Approximate values from a learned model for real and hypothetical materials.

[ML-PBEsol] Mg2Zn in P-62m: formation energy from the elements = -0.07 eV atom⁻¹
[ML-HSE06+D3] AgZnSCl in P-4m2: formation energy from the elements = -0.75 eV atom⁻¹
[ML-PBEsol] SrCaGa3Sn3Pd in P-3m1: formation energy from the elements = -0.47 eV atom⁻¹
[ML-r2SCAN] Li3Hf9Ag2Ir4 in P4/mmm: formation energy from the elements = -0.48 eV atom⁻¹
[ML-r2SCAN] Nb14WMo in Cmmm: formation energy from the elements = -0.02 eV atom⁻¹
[ML-r2SCAN] LiLuS2 in P3m1: formation energy from the elements = -2.07 eV atom⁻¹
[ML-PBEsol] In5Al7N7 in P4mm: formation energy from the elements = -0.90 eV atom⁻¹
[ML-r2SCAN] Mn5NbSn2 in P-4m2: formation energy from the elements = -0.06 eV atom⁻¹